Q: What does ML-r2SCAN meta-GGA give for WB glass (atomic ratio W:B = 55:45) (remark: a learned potential made the glass)?
A: The density is 15.3 g/cm³.

Task: estimate the ML-r²SCAN+U result for Ca$_6$SiO$_8$ (Fm-3m) (remark: without LO-TO splitting).
Answer: highest zone-center phonon frequency 595 cm-1

Task: estimate the ML-HSE06 hybrid DFT result for the (001) surface of chalcopyrite-ordered InGaAs$_2$ (from the bulk band edges).
Answer: ionization energy 5.0 eV

Task: estimate the ML model of a dielectric-dependent hybrid with spin–orbit coupling result for PbGe$_{0.75}$Ti$_{0.25}$O$_3$/CaSn$_{0.75}$Hf$_{0.25}$O$_3$, pseudomorphic on Ba$_{0.5}$Sr$_{0.5}$TiO$_3$(001) (remark: this method failed a lab check).
Answer: electron barrier from the first layer into the second 1.5 eV